{"compound": "Sr3Al2P4", "space_group": "No. 58", "system": "Al-on-Sr antisite defect", "method": "ML-DD-RSH-CAM", "remark": "further charges may be stable", "charge-state transition level (0/+) referenced to the VBM [eV]": 1.44}
{"compound": "ScHfZn4", "space_group": "No. 47", "system": "(001) surface", "method": "ML-r2SCAN", "work function φ [eV]": 3.49}
{"compound": "Cs2Sr2AsSb", "space_group": "P4mm", "method": "ML-r²SCAN+rVV10", "conduction-band effective mass [m_e]": 0.29}
{"compound": "Pnma MoO3(100) on P-4m2 InGaAs2(100) [zincblende (110)], fit 2", "method": "ML-r²SCAN+rVV10", "remark": "this method failed a lab check", "W_sep [J m-2]": 0.37}
{"compound": "non-crystalline Mg0.6Si0.4O0.601N0.533", "method": "ML-r²SCAN+rVV10", "remark": "a learned potential made the glass", "Young's modulus [GPa]": 148}
{"compound": "Y3RhO3", "space_group": "No. 12", "method": "ML-r2SCAN", "ħω_p [eV]": 1.89}
{"compound": "amorphous Sb57La22Cr21 oxide", "method": "an ML model of a learned potential", "mass density [g/cm3]": 4.68}
{"compound": "interface between In(101) and LaInO3(010) (orthorhombic perovskite structure)", "method": "ML-r²SCAN+rVV10", "remark": "this method failed a lab check", "W_sep [J m-2]": 1.86}
{"compound": "ErAlO3", "space_group": "No. 186", "method": "ML-r²SCANh", "remark": "without LO-TO splitting", "highest-frequency Γ mode without LO–TO splitting [cm⁻¹]": 792}
{"compound": "Sc2Se3", "space_group": "No. 12", "system": "Br-for-Se substitution", "method": "ML-r²SCAN with HSE06 band edges", "remark": "further charges may be stable", "charge-state transition level (0/+) referenced to the VBM [eV]": 1.37}
{"compound": "ordered CaSiAs0.5P1.5", "space_group": "No. 5", "system": "C-for-P substitution", "method": "ML-r²SCAN+rVV10 with HSE06 band edges", "remark": "further charges may be stable", "charge-state transition level (-/0) referenced to the VBM [eV]": 0.17}
{"compound": "amorphous Ca40Si33Ti27 oxide", "method": "ML-r2SCAN", "remark": "a learned potential made the glass", "per-atom formation energy [eV per atom]": -3.17}
{"compound": "interface between CuZn(110) and SiO2(100) (rutile structure)", "method": "ML-r²SCAN+rVV10", "remark": "this method failed a lab check", "W_sep [J m-2]": 0.30}
{"compound": "Ag6Si2O7", "space_group": "No. 12", "method": "ML-HSE06 with spin-orbit coupling where it matters, over all directions", "conduction-band effective mass [m_e]": 0.55}
{"compound": "ScGaO3", "space_group": "No. 33", "system": "H at an interstitial site", "method": "an ML model of the study of a defect (r²SCAN, against HSE06's band edges)", "remark": "further charges may be stable", "mid-gap defect formation energy in the most favourable chemical-potential limit [eV]": 0.52}
{"compound": "GdTaO4", "space_group": "No. 15", "system": "Ta self-interstitial", "method": "ML-DD-RSH-CAM", "remark": "further charges may be stable", "charge-state transition level (0/+) referenced to the VBM [eV]": 5.20}
{"compound": "GeSnS3", "space_group": "No. 148", "system": "neutral S vacancy, S-rich", "method": "ML-r²SCAN+rVV10", "E_form [eV]": 1.42}
{"compound": "Ge0.6875Si0.3125/Al0.375In0.625As heterojunction grown on InP(001)", "method": "ML-HSE06+SOC", "remark": "this method failed a lab check", "barrier height for electrons going from Si0.3125Ge0.6875 to In0.625Al0.375As [eV]": 0.18}
{"compound": "Sn(110) on an InP(110) substrate", "method": "ML-r²SCAN+rVV10", "remark": "this method failed a lab check", "W_sep [J m-2]": 0.98}
{"compound": "interface between Pt3Sn(111) and YTaO4(010) (M′-fergusonite structure)", "method": "ML-r²SCAN+rVV10 with HSE06 band edges", "n-SBH [eV]": 1.62}
{"compound": "MnRhAsO", "space_group": "P4/nmm", "method": "ML-r²SCAN+rVV10", "bulk elastic modulus [GPa]": 87}
{"compound": "TaMnCrNi31", "space_group": "P63/mmc", "method": "ML-r2SCAN", "bulk elastic modulus [GPa]": 210}
{"compound": "Hg0.0625Cd0.125Mg0.8125S0.3125Te0.6875/Cd0.875Zn0.125Te heterojunction grown on Zn0.3125Mg0.6875Te(001)", "method": "ML-HSE06+SOC", "remark": "this method failed a lab check", "barrier height for electrons going from Hg0.0625Cd0.125Mg0.8125S0.3125Te0.6875 to Zn0.125Cd0.875Te [eV]": -0.23}
{"compound": "Sr3LaY3Ti4Te13", "space_group": "P-1", "method": "ML-r²SCAN+rVV10", "bulk elastic modulus [GPa]": 43.5}
{"compound": "K3Ba2La7NpAg3S18", "space_group": "No. 4", "method": "ML-r²SCAN+rVV10", "estimated VBM–CBM gap [eV]": 0.61}
{"compound": "KLi2PSe4", "space_group": "No. 121", "method": "ML-r²SCAN+rVV10", "valence-band hole effective mass [m_e]": 1.18}
{"compound": "PdPt3Ge2", "space_group": "No. 26", "method": "ML-r2SCAN", "formation energy [eV per atom]": -0.43}
{"compound": "PbSnO3/NaSbO3 heterojunction grown on PbHfO3(001)", "method": "an ML model of a dielectric-dependent hybrid+SOC", "remark": "this method failed a lab check", "barrier height for electrons going from PbSnO3 to NaSbO3 [eV]": -1.56}
{"compound": "non-crystalline Hf0.69Sc0.31O0.738N0.738", "method": "ML-r²SCAN+rVV10", "remark": "a learned potential made the glass", "energy of formation ΔEf [eV per atom]": -2.73}
{"compound": "Tl2Ni(TeO4)2·6H2O", "space_group": "No. 14", "system": "(101) surface, from the bulk band edges", "method": "ML-HSE06", "VBM depth below vacuum [eV]": 6.90}
{"compound": "CuRu6Ge5", "space_group": "No. 166", "system": "(02-21) surface", "method": "ML-r2SCAN", "Ead of H using r²SCAN [eV]": -0.52}
{"compound": "Co2Si(101) on a NbO(110) substrate", "method": "ML-r²SCAN+rVV10", "remark": "this method failed a lab check", "W_sep [J m-2]": 3.31}